Estimates, from a fitted model

We note that Ge₀.₁Pd₀.₉ (Fm3̄m, No. 225) has an ML-estimated in-plane lattice constant of 5.398 Å.